We used a machine-learned model to estimate what the named method would give for every value below; these are not calculations or measurements. Some random noise has been added.

The ML-predicted HSE06 binding energy of the complex (neutral pair from neutral constituents, positive = bound) for a F(O)-Sr(Be) pair in wurtzite beryllia is 1.4 eV.
What does ML-predicted r2SCAN give for the best-site segregation energy (interface minus semiconductor interior) of Se occupying one Si site sitting between the NiSi₂ film and the Si(110) surface (remark: an idealized interface)? -1.3 eV.
For the work of separation after relaxation for a film of AgMg(110) on rhombohedral MoB2-structured MoB₂(101̄4) with Zr impurities at 2.1e14 cm⁻² at the interface (remark: this method has passed no lab check, and failed one on pairs that react), the ML-predicted r²SCAN+rVV10 value is 2.3 J/m^2.
Modelling the Pb(001)/X2 oxyorthosilicate-structured Y₂SiO₅(001) junction incorporating 9.0 atoms of Zr per square nanometre (remark: this method failed a lab check: a work of adhesion's change between two substrates) with ML-predicted r²SCAN+rVV10, one finds that the relaxed film-substrate work of separation is 1.27 J/m^2.
The ML-predicted HSE06 association energy (neutral defects, isolated defects minus complex) for the Cl_Se–W_i pair in 2H-Se2W (P63/mmc) is 1.88 eV.
The short answer is that the ML-predicted HSE06 complex binding energy (neutral pair from neutral constituents, energy released on pairing) for a hydrogen-for-antimony substitution paired with a selenium-for-antimony substitution in zinc-blende GaSb is 1.66 eV.
Estimated binding energy (positive if they attract) (between neutral defects) for boron at an interstitial site adjacent to an antimony dopant on an aluminum site in alpha-alumina (ML-predicted HSE06): about 1.49 eV.
The ML-predicted HSE06 number for the interstitial trapping energy of the complex formed when interstitial Co joins the Se4V complex in Ge (remark: all defects neutral) is about 1.3 eV.
Note that the ML-predicted r²SCAN+rVV10 relaxed work of separation for an interface holding S at 14.0 atoms per nm² between Ir(111) and In₂O₃(0001) (corundum type) (remark: this method failed a lab check: a work of adhesion's change between two substrates) is 0.6 J/m^2.
System: Mo at an interstitial site at the plane of contact between a-La₂O₃ and Ge(100) (remark: an idealized interface; a learned potential made the glass); functional: ML-predicted r2SCAN; dopant segregation energy (best interface site relative to the semiconductor interior, negative if the interface is preferred): -1.2 eV.
The ML-predicted r2SCAN data give the interfacial segregation energy (energy at the preferred interface site, taking the semiconductor interior as zero) for an extra Nb atom between lattice sites at the Si(111) face beneath a layer of Pb (fcc) (remark: an idealized interface) as -0.9 eV.
If ML-predicted r2SCAN is used for an interstitial Ti atom at the Ge(100) face beneath a layer of PdGe (remark: an idealized interface), the resulting dopant segregation energy (positive if the dopant prefers the semiconductor interior to every interface site) is about -2.55 eV.
With the ML-predicted HSE06 functional, the binding energy for neutral defects (> 0 is attractive) for the Cl_i–Li_Zn complex in zincblende ZnTe works out to 1.3 eV.
